monolayer PtTe2 on Nb(100) by ML-r2SCAN+rVV10 -> Wad (unrelaxed) 3.3 J m-2
CuZn(110)/1L-SnO contact by ML-r2SCAN+rVV10 -> Wad (unrelaxed) 0.9 J m-2
VS₂/1L-MoSe₂ contact by ML-r2SCAN+rVV10 -> Wad (unrelaxed) 0.4 J m-2
monolayer GaS on Cu3Au(111) by ML-r2SCAN+rVV10 -> Wad (unrelaxed) 0.5 J m-2
Ag(100)/1L-BiOI contact by ML-r2SCAN+rVV10 -> Wad (unrelaxed) 0.5 J m-2
monolayer Sb2Te3 on Co(10-10) by ML-r2SCAN+rVV10 -> Wad (unrelaxed) 2.3 J m-2
Au(111)/1L-ZrS₂ contact by ML-r2SCAN+rVV10 -> Wad (unrelaxed) 0.6 J m-2
Td-WTe₂/1L-α-In₂Se₃ (octahedral In down) contact by ML-r2SCAN+rVV10 -> Wad (unrelaxed) 0.3 J m-2
PdBi₂/1L-MoS₂ contact by ML-r2SCAN+rVV10 -> Wad (unrelaxed) 0.4 J m-2
Td-WTe₂/1L-h-BN contact by ML-r2SCAN+rVV10 -> Wad (unrelaxed) 0.2 J m-2
monolayer WSSe (S side down) on Au(111) by ML-r2SCAN+rVV10 -> Wad (unrelaxed) 0.6 J m-2
monolayer GaS on ZrTe2 by ML-r2SCAN+rVV10 -> Wad (unrelaxed) 0.2 J m-2
monolayer GeSe on As(0001) by ML-r2SCAN+rVV10 -> Wad (unrelaxed) 0.4 J m-2
monolayer PtTe2 on Pd(100) by ML-r2SCAN+rVV10 -> Wad (unrelaxed) 2.1 J m-2
PdTe₂/1L-BiOCl contact by ML-r2SCAN+rVV10 -> Wad (unrelaxed) 0.2 J m-2
monolayer ZrSe2 on Cu(111) by ML-r2SCAN+rVV10 -> Wad (unrelaxed) 1.0 J m-2